These calculated values have been blurred a little, so none is exact.

When P4/nmm LiOH(001) on Pm-3m Ca3BiN(100) is treated with approximate r2SCAN+rVV10 with HSE06 band edges, the valence band lineup (LiOH measured from Ca3BiN) is about -5.1 eV.
In approximate r2SCAN+rVV10 with HSE06 band edges, the valence band lineup (MoSe2 measured from ZrNBr) associated with 1L-ZrNBr/1L-MoSe2 (remark: this method failed a lab check: barrier for holes) is about 1.35 eV.
If you need the transition level ε(0/−) measured from the VBM for the Va_Al–Ge_Al complex in alpha-alumina (R-3c) (remark: Ge_Al–v_Al can rearrange into a lower defect), approximate PBE0 gives about 1.97 eV.
With the approximate r2SCAN+rVV10 with HSE06 band edges functional, the conduction band lineup (CaF2 measured from La2O3) for CaF2 (111)/trigonal La2O3 (0001) works out to 1.75 eV.
For the conduction band lineup (Sm2O2Te measured from Ba3As14) of I4/mmm Sm2O2Te(101) on P21/c Ba3As14(010) (remark: 4f levels left out), approximate r2SCAN+rVV10 with HSE06 band edges yields 0.51 eV.
At the approximate r2SCAN+rVV10 with HSE06 band edges level, the conduction band lineup (PtSSe measured from WS2) for 1L-PtSSe/1L-WS2 is 0.0 eV.
In approximate r2SCAN (Ansatz, relaxing), the grain boundary segregation energy per defect associated with the Cu Σ17(223) GB with interstitial C at site 2 and substitutional S at the small-volume site is -0.24 eV.
The table lists the approximate r²SCAN partitioning energy (bulk Si minus bulk Si0.75Ge0.25) for Br as an interstitial at the interface of Si on Si0.75Ge0.25(001) (1.66×10¹⁴ per cm²) (remark: the alloy is an ordered stand-in) as about 0.14 eV.
Applied to Mo0.5W0.5S2 on HfSe2 (remark: this method failed a lab check: barrier for holes), approximate r2SCAN+rVV10 with HSE06 band edges gives the valence band lineup (HfSe2 measured from Mo0.5W0.5S2) as 0.05 eV.
The value we adopt for the approximate r2SCAN (VASP, on a learned potential's structure, cutoff ev: 450, mesh ang: 32, semicore: True) grain boundary segregation energy per defect of the Ru (10-11) grain boundary with C segregated to interstitial sites 1 and 3 is -0.5 eV.
